Mn₃Cd₂SnSe₆ (space group P3m1)
functional: ML-r²SCAN
constant-volume specific heat capacity at 298 K: 0.295 J g⁻¹ K⁻¹

Y2V8Zn (space group C2/m)
functional: ML-r²SCAN
solar energy absorption of an opaque layer: 41.3 %